These notes report only estimates from a machine-learned model of what the named methods would give, not calculations or measurements. Some random noise has been added.

Result for the gold-chlorine pair (Au_In–Clᵢ) in InP (indium(III) phosphide), ML-HSE06 level, binding energy (positive if they attract) (between neutral defects): 0.9 eV.
Method: ML-HSE06; property: binding energy Eb for neutral pair from neutral constituents (energy cost of separating the pair); structure: the (Pd_B + Hf_i) complex in cubic BAs; value: about 1.4 eV.
Checked the ML-HSE06 E$_{b}$ for neutral pair from neutral constituents (energy released on pairing) for a defect pair of Fe on the Ti site and N on the O site in rutile (titanium dioxide) and got about 1.26 eV.
In the ML-HSE06 description of a Se-for-N substitution neighboring a P-for-B substitution in h-BN, the E_bind for neutral defects (positive if bound) is 2.23 eV.
Question: For a complex of interstitial Co and substitutional vanadium on the Si site in tetragonal HfSiO4 (I41/amd, No. 141), what is the association energy for neutral pair from neutral constituents (isolated defects minus complex) in ML-HSE06? Answer: 1.78 eV.
With ML-HSE06, the complex binding energy (energy cost of separating the pair) for neutral defects for a P(O)-N(i) pair in beta-gallium oxide (C2/m) is about 3.3 eV.
